Surrogate-model predictions for materials that may not exist:

Task: estimate the ML-r2SCAN with HSE06's shift result for amorphous Zr69Li31 oxide (remark: a learned potential made the glass; this method failed a lab check).
Answer: refractive index (633 nm) 2.093

Q: What does ML-r2SCAN with HSE06's shift give for amorphous Hf42Al36K22 oxide (remark: a learned potential made the glass; this method failed a lab check)?
A: The refractive index (633 nm) is 1.807.

Q: What does ML-r2SCAN with HSE06's shift give for amorphous aluminum barium oxide (Al0.91Ba0.09O1.455) (remark: a learned potential made the glass; this method failed a lab check)?
A: The refractive index (633 nm) is 1.674.

Task: estimate the ML-r2SCAN with HSE06's shift result for amorphous tin zinc silicon oxide (Sn0.76Zn0.18Si0.06O1.82) (remark: a learned potential made the glass; this method failed a lab check).
Answer: refractive index (633 nm) 2.040

Q: What does ML-r2SCAN with HSE06's shift give for amorphous tin indium lithium oxide (Sn0.71In0.17Li0.12O1.735) (remark: a learned potential made the glass; this method failed a lab check)?
A: The refractive index (633 nm) is 2.057.

Q: What does ML-r2SCAN with HSE06's shift give for amorphous In66Fe34 oxide (remark: a learned potential made the glass; this method failed a lab check)?
A: The refractive index (633 nm) is 2.125.

Q: What does ML-r2SCAN with HSE06's shift give for amorphous aluminum silicon magnesium oxide (Al0.67Si0.22Mg0.11O1.555) (remark: a learned potential made the glass; this method failed a lab check)?
A: The refractive index (633 nm) is 1.627.

Q: What does ML-r2SCAN with HSE06's shift give for amorphous Si0.508B0.492:H (35 at.% H, mass density 2.415 g cm⁻³) (remark: a learned potential made the glass; this method failed a lab check)?
A: The refractive index (633 nm) is 3.47.